Zr2SiNi2As2 [P1] / ML-DFT (r2SCAN) / resistivity times mean free path along worst axis 63 ×10⁻¹⁶ Ω m²